Approximate values from a learned model for real and hypothetical materials (not calculations):

[ML-DFT-r2SCAN] Ca3Cu4 [Cmcm]: θ_Debye = 270 K
[ML-r2SCAN+rVV10] Hf2Zn5Si5Sn3O25 [C2/m]: θ_Debye = 500 K
[ML-r2SCAN+rVV10] CaNi2F12 [C2]: θ_Debye = 274 K
[ML-r2SCAN+U] K3ZnCr16O27 [P3221]: θ_Debye = 617 K
[ML-DFT-r2SCAN] NiCo4Ge12 [Im-3]: θ_Debye = 364 K
[ML-r2SCAN+rVV10] TaNi5 [Cmmm]: θ_Debye = 431 K
[ML-DFT-r2SCAN] SmTiSi3 [C2/m]: θ_Debye = 471 K
[ML-DFT-r2SCAN] SrIr4Au8 [I4/mmm]: θ_Debye = 205 K